Estimates from a network trained on simulations for real and hypothetical materials (not simulated directly)

ML-r²SCAN+rVV10 with HSE06 band edges run on Cu (111) on top of CaZrO3 (001) (orthorhombic perovskite type) finished: electron barrier = 1.91 eV
ML-DFT (r2SCAN) run on KPa2ScP4 (C2/m) finished: shear modulus = 38.0 GPa
ML-DFT (r2SCAN) run on Ti2CoAl2Si (Cmcm) finished: bulk modulus = 149 GPa
ML-r²SCAN+rVV10 run on CsCo4Ge3 (P4/mmm) finished: shear modulus = 31.3 GPa